Surrogate-model predictions

Within surrogate r2SCAN+rVV10, tetragonal SnO (001)/cubic TlBr (110) is found to have a separation work of 0.34 J/m².